Machine-learning estimates, not calculations

Compound & Case & Functional & Result \\
\hline
zinc-blende ZnSe & As_i, q = +1 & ML-r2SCAN & diffusion barrier 0.5 eV \\
AlN & B interstitial carrying total charge +1, wurtzite & ML-r2SCAN & migration barrier 1.29 eV \\